Estimated by a model fitted to DFT

Within ML-estimated r²SCAN+rVV10, trigonal CaMg2N2(0001) on a tetragonal CuBSe2(110) substrate is found to have a work of separation per unit area of 0.53 J/m².
full-Heusler Co2FeAl(111) on a hexagonal CdS(10-10) substrate was studied in ML-estimated r²SCAN+rVV10 (remark: this method failed a lab check: work of separation), where its work of separation per unit area equals 1.92 J/m².
orthorhombic SrBi2Ta2O9(100) on an orthorhombic InGaN2(010) [wurtzite (10-10)] substrate was studied in ML-estimated r²SCAN+rVV10, where its work of separation per unit area equals 1.5 J/m².
Within ML-estimated r²SCAN+rVV10, cubic PtAl(111) on an orthorhombic Nb2B3(010) substrate is found to have a work of separation per unit area of 4.63 J/m².
monoclinic HfZrO4(001) [ferroelectric hafnia (100)] on a tetragonal Ba2HfS4(001) substrate was studied in ML-estimated r²SCAN+rVV10, where its work of separation per unit area equals 0.98 J/m².
A15 Nb3Au(100) on a rhombohedral Bi(01-12) substrate was studied in ML-estimated r²SCAN+rVV10, where its work of separation per unit area equals 2.44 J/m².
D03 LaMg3(111) on a hexagonal V2AlC(0001) substrate was studied in ML-estimated r²SCAN+rVV10, where its work of separation per unit area equals 2.74 J/m².
cubic Ir(100) on a tetragonal CuAl2(110) substrate was studied in ML-estimated r²SCAN+rVV10, where its work of separation per unit area equals 5.73 J/m².
Within ML-estimated r²SCAN+rVV10, L12 TmIn3(110) on a face-centered cubic Al(110) substrate is found to have a work of separation per unit area of 1.62 J/m².
Within ML-estimated r²SCAN+rVV10, a film of Sr(111) on YAlO3(100) (remark: this method failed a lab check: a work of adhesion's change between two substrates) is found to have an interface separation energy of 1.06 J/m².
Within ML-estimated r²SCAN+rVV10, a film of Au(111) on SrF2(110) (remark: this method failed a lab check: a work of adhesion's change between two substrates) is found to have an interface separation energy of 0.43 J/m².
Within ML-estimated r²SCAN+rVV10, pyrite-type PtAs2(110) on a rhombohedral NaInSe2(10-14) substrate is found to have a work of separation per unit area of 0.63 J/m².
Within ML-estimated r²SCAN+rVV10, P6222 NbSi2(10-10) on Fddd Sc2Se3(001) (remark: this method failed a lab check: work of separation) is found to have a work of separation per unit area of 1.47 J/m².
hexagonal Tc(0001) on a hexagonal VB2(10-11) substrate was studied in ML-estimated r²SCAN+rVV10, where its work of separation per unit area equals 4.42 J/m².
Within ML-estimated r²SCAN+rVV10, I4/mmm Pa(110) on Fd-3m LaPt2(111) is found to have a work of separation per unit area of 3.41 J/m².
Within ML-estimated r²SCAN+rVV10, rhombohedral B13C2(0001) on an orthorhombic FeP2(010) substrate (remark: this method failed a lab check: work of separation) is found to have a work of separation per unit area of 4.24 J/m².
monoclinic La2SiO5(100) on a cubic RbI(110) substrate was studied in ML-estimated r²SCAN+rVV10, where its work of separation per unit area equals 0.48 J/m².
Within ML-estimated r²SCAN+rVV10, a film of Pt(001) on Mo2C(101) (remark: this method has passed no lab check, and failed one on pairs that react) is found to have an interface separation energy of 4.57 J/m².
Fddd TiSi2(010) on R-3m Sr3V2O8(0001) was studied in ML-estimated r²SCAN+rVV10 (remark: this method failed a lab check: work of separation), where its work of separation per unit area equals 0.97 J/m².
hexagonal Co(0001) on a hexagonal LaSeF(10-12) substrate was studied in ML-estimated r²SCAN+rVV10 (remark: this method failed a lab check: work of separation), where its work of separation per unit area equals 1.77 J/m².
cubic HfRu(100) on a cubic SiC2N4(111) substrate was studied in ML-estimated r²SCAN+rVV10 (remark: this method failed a lab check: work of separation), where its work of separation per unit area equals 2.16 J/m².
Within ML-estimated r²SCAN+rVV10, cubic Ge(100) on a tetragonal BaHfN2(001) substrate is found to have a work of separation per unit area of 2.08 J/m².
tetragonal FePd(101) on a cubic CdTe(111)B substrate was studied in ML-estimated r²SCAN+rVV10 (remark: this method failed a lab check: work of separation), where its work of separation per unit area equals 1.51 J/m².
face-centered cubic Pd(100) on a GaSe(0001) [P63/mmc] substrate was studied in ML-estimated r²SCAN+rVV10 (remark: this method failed a lab check: work of separation), where its work of separation per unit area equals 1.13 J/m².
Within ML-estimated r²SCAN+rVV10, a film of La(001) on Ta-ended Ta2B(001) (remark: this method has passed no lab check, and failed one on pairs that react) is found to have an interface separation energy of 2.46 J/m².
a film of AgMg(110) on SrSnO3(001) was studied in ML-estimated r²SCAN+rVV10 (remark: this method failed a lab check: a work of adhesion's change between two substrates), where its interface separation energy equals 2.02 J/m².
cubic ScNiBi(110) on a cuprite Cu2O(110) substrate was studied in ML-estimated r²SCAN+rVV10, where its work of separation per unit area equals 2.27 J/m².
cubic ErSb(100) on a tetragonal CuBSe2(101) substrate was studied in ML-estimated r²SCAN+rVV10 (remark: this method failed a lab check: work of separation), where its work of separation per unit area equals 0.93 J/m².
Pnma BaH2(001) on I4/mmm SnF4(001) was studied in ML-estimated r²SCAN+rVV10, where its work of separation per unit area equals 0.87 J/m².
orthorhombic perovskite NaMgF3(010) on a cubic AgCl(100) substrate was studied in ML-estimated r²SCAN+rVV10, where its work of separation per unit area equals 0.73 J/m².
cubic TiC(100) on a hexagonal Ru2B3(10-11) substrate was studied in ML-estimated r²SCAN+rVV10, where its work of separation per unit area equals 3.26 J/m².
fcc Cu(110) on a tetragonal PtS(100) substrate was studied in ML-estimated r²SCAN+rVV10 (remark: this method failed a lab check: work of separation), where its work of separation per unit area equals 2.58 J/m².